Output of a DFT surrogate for real and hypothetical materials (not calculations).

We ran ML-DFT (r2SCAN) on YAu11Hf [No. 12] and found that its absorption of a small sphere in water (400 to 700 nm) is 19.4 μm²/μm³.
When La4FeAu3 [No. 6] is calculated with ML-DFT (r2SCAN), the absorption of a small sphere in water (400 to 700 nm) is 22.8 μm²/μm³.
We ran ML-DFT (r2SCAN) on CaIn2Ni3 [P4/mmm] and found that its absorption of a small sphere in water (400 to 700 nm) is 23.2 μm²/μm³.
We ran ML-DFT (r2SCAN) on LaCo2Cu3 [No. 65] and found that its absorption of a small sphere in water (400 to 700 nm) is 15.7 μm²/μm³.
When ScGa5 [I4/mmm] is calculated with ML-DFT (r2SCAN), the absorption of a small sphere in water (400 to 700 nm) is 7.08 μm²/μm³.
When RuCu6 [No. 166] is calculated with ML-DFT (r2SCAN), the absorption of a small sphere in water (400 to 700 nm) is 14.8 μm²/μm³.
When Mg2V2Hf [No. 139] is calculated with ML-DFT (r2SCAN), the absorption of a small sphere in water (400 to 700 nm) is 12.0 μm²/μm³.
When La4PdPTe2 [P2/m] is calculated with ML-r2SCAN+rVV10, the absorption of a small sphere in water (400 to 700 nm) is 10.1 μm²/μm³.
When Ca3NGe3 [No. 63] is calculated with ML-DFT (r2SCAN), the absorption of a small sphere in water (400 to 700 nm) is 14.3 μm²/μm³.
We ran ML-DFT (r2SCAN) on Nb6WIn [Pm-3] and found that its absorption of a small sphere in water (400 to 700 nm) is 11.9 μm²/μm³.
When SiTaZn [No. 63] is calculated with ML-DFT (r2SCAN), the absorption of a small sphere in water (400 to 700 nm) is 10.2 μm²/μm³.
When HfTaNi4 [No. 10] is calculated with ML-r2SCAN+rVV10, the absorption of a small sphere in water (400 to 700 nm) is 7.80 μm²/μm³.